Estimates, from a fitted model

# ML-estimated elastic constant C11 [gigapascals]; ML-estimated melting temperature T_m [K]; ML-estimated shear modulus G [GPa]
LaCd3: 77 1100 22.8
Ge3P4: 94 1000 36.6
ordered K1.5Rb1.5HgBrCl3: 31.1 720 6.9
SnSe5B2: 52 810 13.0
CdI1.9Br0.1: 34.1 750 8.7
Cd2Sn: 67 520 16.3
Ba3ZnO4: 123 1700 35.4
BaTi2NiO6: 249 1900 70
Rb0.98In0.02: 3.42 310 0.77
F9K3Y2: 83 1200 22.1
Nb0.4Mo0.6 (Im-3m): 390 2500 91
Nb2Ge3: 278 1800 102
CrGe2: 211 1200 85
Rh3Nb2: 362 1900 89
Pb3ZnSb2O9: 154 1300 42.6
RbHMoO4: 43.5 770 10.2
CeFe4Ge2: 170 1500 54
BeCr2S4: 147 1700 51
MnGaAu2: 118 1100 22.7
Ca3ScIrO6: 216 2100 66
Zr2V3Co (P63/mmc): 189 1600 41.1
Mn2Cs6Pt3Br22: 22.3 760 6.8
GaN0.98O0.02: 352 2400 116
Al1.945As0.0329S0.15O2.85: 342 2000 104